The numbers that follow are not calculations or measurements: all are machine-learned estimates of what the specified method would give. Some random noise has been added.

Using ML-HSE06, we find that the binding energy of the complex (energy released on pairing) for neutral pair from neutral constituents for the niobium–carbon complex (Nb_{Zn}–Cᵢ) in wurtzite zinc(II) oxide (P6₃mc, hexagonal) is 2.3 eV.
Question: For a film of CuPd(110) on rutile-type MgF$_2$(101) with S at 2.0 atoms per nm² at the interface (remark: not checked against measurements), what is the relaxed separation work in ML-r2SCAN? Answer: 0.30 J/m².
The entry for a nearest-neighbor F_As–Co_Ga pair in GaAs records the ML-HSE06 binding energy (positive if they attract) (between neutral defects) as 0.2 eV.
Result for Te substituting for Ge at the buried interface of RhSi-covered Ge(100) (remark: an idealized interface), ML-r2SCAN level, interface segregation energy: about -2.0 eV.
If you need the binding energy (positive if they attract) (between neutral defects) for Mo on Si's site next to Sr on Si's site in diamond cubic Si (Fd-3m), ML-HSE06 gives 2.4 eV.
